A fitted model's guesses for materials that may not exist (not calculations).

ML-r²SCAN run on Na2C2SN2O [Pbcm] (remark: without LO-TO splitting) finished: maximum zone-center phonon frequency (no LO-TO splitting) = 2259 1/cm
ML-r²SCAN run on trigonal Hf₃Zn₉Co₈Rh₁₆ [P3m1] (remark: without LO-TO splitting) finished: maximum zone-center phonon frequency (no LO-TO splitting) = 268 1/cm
ML-r²SCAN run on Sc4Sn2N3 [P-3m1] (remark: without LO-TO splitting) finished: maximum zone-center phonon frequency (no LO-TO splitting) = 557 1/cm
ML-r²SCAN run on trigonal NbAsO₄ [P321] (remark: without LO-TO splitting) finished: maximum zone-center phonon frequency (no LO-TO splitting) = 924 1/cm